MgCdHfIrSbO8 (P2) | ML-HSE06 | estimated bandgap: 2.63 eV
Ba0.5Pb0.5Sn0.5Ti0.5O3/LaGaO3 on Ba0.5Pb0.5Sn0.5Ti0.5O3(001) | an ML model of a dielectric-dependent hybrid + spin-orbit coupling (remark: this method failed a lab check) | barrier height for electrons going from Ba0.5Pb0.5Sn0.5Ti0.5O3 to LaGaO3: 1.04 eV
Na8ZrZn3O9 (P-3m1) | ML-r2SCAN | hole effective mass m_p*: 5.6 m_e
FeNi (001) on a Ba5Nb4O15 (0001) substrate | ML-r²SCAN+rVV10 with HSE06 band edges (remark: this method failed a lab check) | E_c − E_F at the interface: 0.32 eV
Li5Mg2N3 (R3m) | ML-HSE06 | formation energy from the elements: -0.49 eV/atom
SrY2Fe3 (P4/mmm) | ML-r2SCAN | plasma frequency ω_p: 2.94 eV
a-HfAlON (23.2 at.% Hf, 13.1 at.% Al, 59.3 at.% O and 4.5 at.% N) | ML-r²SCAN+rVV10 (remark: a learned potential made the glass) | material density: 7.78 g/cm³
Hf2Ta3Si4 (Pnma) | ML-r2SCAN | orientation-averaged linear expansion coefficient α(300 K): 6.7 ×10⁻⁶ K⁻¹
single-layer arsenene supported on nickel (100) | ML-r²SCAN+rVV10 with HSE06 band edges (remark: this method failed a lab check) | E_c − E_F at the interface: 0.92 eV
La4CoSb2 (I4/mmm) | ML-r²SCAN+rVV10 | estimated bandgap: 0.00 eV
amorphous Zn66W15Ge12Ga7 oxide | ML-r²SCAN+rVV10 (remark: a learned potential made the glass) | Young's modulus (Y): 76 GPa
Ca2YAu2O4Cl (P2_1/m) | ML-HSE06 | estimated bandgap: 3.50 eV
ZrPt3 on InAlAs2(001) | ML-r²SCAN with HSE06 band edges (remark: this method failed a lab check) | E_c − E_F at the interface: 0.62 eV
silicon (001)/erbium dihydride interface, with Ge segregated at the interface | ML-r2SCAN | specific interface energy γ_i: 0.55 J/m²
LiOF6 (R-3), (01-12) surface, from the bulk band edges | ML-HSE06 | VBM depth below vacuum: 10.24 eV
EuTi3C2N2 (R-3m), (01-15) facet | ML-r2SCAN | surface energy σ: 1.53 J/m²
tantalum metal (P6_3/mmc), dilute-limit W incorporation | ML-r2SCAN | dissolution energy from the elemental solute: -0.02 eV
CoPtBO6 (P-31c) | ML-HSE06 | estimated bandgap: 0.00 eV
FeRhPt3 (Cmcm), (001) facet | ML-r2SCAN | surface energy σ: 2.02 J/m²
CsTa3O6(TeO3)2 (P-3m1), Se incorporated on the O sublattice (Se_O) | ML-HSE06 (remark: further charges may be stable) | donor level (+/0) above E_v: 1.77 eV
amorphous strontium silicon tantalum titanium oxide (Si/(Sr+Si+Ta+Ti) = 0.23, Ta/(Sr+Si+Ta+Ti) = 0.21, Ti/(Sr+Si+Ta+Ti) = 0.04) | ML-r2SCAN (remark: a learned potential made the glass) | estimated band gap including tail states: 3.92 eV
PbHf3O4F6 (Fm-3m) | ML-r2SCAN (remark: without LO-TO splitting) | maximum zone-center phonon frequency (no LO-TO splitting): 685 cm-1
MgHf6N8 (Cm) | ML-r2SCAN | compression modulus: 228 GPa
BaGe (Cmcm), (101) surface | ML-r²SCAN+rVV10 | surface energy σ: 0.60 J/m²
Cs4Dy3BiS8 (R-3m), S antisite on the Dy site (S_Dy) | ML-HSE06 (remark: further charges may be stable; 4f levels left out) | donor level (+/0) above E_v: 0.90 eV
PbZr2SnSe6 (R-3), (01-1-1) facet | ML-r2SCAN | surface energy σ: 0.25 J/m²
Ag2BeSiS4 (I-42m) | ML-r2SCAN | ε_inf: 5.79
c-BN (110)/V2Ga5 interface | ML-r2SCAN | specific interface energy γ_i: 3.64 J/m²
SrMg2AuGe (R3) | ML-r2SCAN | shear elastic modulus: 27.4 GPa
Rb2CuBr3 (Pnma) | ML-r²SCAN+rVV10 | hole effective mass m_p*: 8.7 m_e
Tl3BBi (Pm-3m) | ML-HSE06 | estimated bandgap: 0.00 eV
Cd(0001) on Sr2TiO4(001) (K2NiF4 structure) | ML-r²SCAN+rVV10 (remark: this method failed a lab check) | work of separation: 0.66 J/m²